| crystal | symmetry | case | method | result |
|---|---|---|---|---|
| trigonal YRhNpO6 | P-31c | - | ML-r2SCAN, quasi-harmonic to first order | mean linear thermal expansion at 300 K by r2SCAN 5.1 10⁻⁶/K |
| triclinic C8H14N4O | P-1 | neutral V_O defect, O-rich conditions | ML-r2SCAN | defect formation energy 3.15 eV |